ML-r²SCAN+rVV10 shifted to the HSE06 gap predicts that tetragonal SrAg$_{2}$SnS$_{4}$ (space group I$\bar{4}$2m, No. 121) has a static index of refraction (electronic only) of 2.47.
ML-r²SCAN shifted to the HSE06 gap gives hexagonal Zn$_{2}$Ti$_{3}$O$_{8}$ (space group P6$_{3}$mc, No. 186) a static index of refraction (electronic only) of 2.19.
ML-DFT-r2SCAN predicts that the (10$\bar{1}$1) facet of rhombohedral SmW$_{6}$Se$_{8}$ (space group R$\bar{3}$, No. 148) has a mean tensile surface stress (τ$_{11}$ + τ$_{22}$)/2 of 0.33 N/m.
ML-DFT-r2SCAN gives tetragonal TaIr$_{4}$Al$_{5}$ (space group P4/mmm, No. 123) an E$_{coh}$ per atom of 6.32 eV/atom.
ML-DFT-HSE06 gives monoclinic CePO$_{3}$ (space group P2$_{1}$/c, No. 14) an estimated E$_{g}$^dir of 4.02 eV.
ML-r²SCAN+rVV10 predicts that amorphous (ZrO$_{2}$)$_{0.81}$(Nb$_{2}$O$_{5}$)$_{0.113}$(La$_{2}$O$_{3}$)$_{0.077}$ (remark: a learned potential made the glass) has an average distance between bonded atoms of 2.166 Å.
ML-r²SCAN+rVV10 gives an orthorhombic Sc$_{2}$Se$_{3}$(001)/cubic CdSe(110) stack an interface dipole Δ of -0.19 eV.
ML-DFT-r2SCAN gives La2RhIn3 (space group P63/mmc) a ħω_p (max) of 2.67 eV.
ML-DFT-r2SCAN predicts that monoclinic Y$_{6}$CSe$_{2}$S$_{3}$ (space group C2/m, No. 12) has a ratio of bulk modulus to shear modulus of 1.56.
ML-DFT-r2SCAN gives orthorhombic As$_{6}$O$_{7}$(SO$_{4}$)$_{2}$ (space group Ccc2, No. 37) an energy separation ΔE to the next valence band of 0.002 eV.
ML-r²SCAN+rVV10 gives tetragonal La$_{4}$Cd$_{3}$Bi$_{8}$ (space group I$\bar{4}$2m, No. 121) a ratio of bulk modulus to shear modulus of 1.92.
ML-DFT-HSE06 predicts that orthorhombic Sr$_{4}$Ta$_{2}$CdS$_{11}$ (space group Pca2$_{1}$, No. 29) has an estimated spin-orbit-corrected direct band-gap energy of 2.23 eV.